Machine-learning estimates, not calculations

Compound & Method & Remark & Ideal work of separation [J m⁻²] \\
\hline
R-3m KErTe2(10-11) on Pnma AlO2H(100) & estimated r2SCAN+rVV10 & - & 0.3 \\
B2 VTc(110)/ferroelectric orthorhombic ZrO$_{2}$(100) stack & estimated r2SCAN+rVV10 & this method failed a lab check: work of separation & 2.3 \\
Cu3Au(111) on Sc2Si2O7(110) (thortveitite structure) & estimated r2SCAN+rVV10 & this method failed a lab check: a work of adhesion's change between two substrates & 0.8 \\
orthorhombic GaO$_{2}$H(100)/SiC(100) (F$\bar{4}$3m) stack & estimated r2SCAN+rVV10 & - & 4.7 \\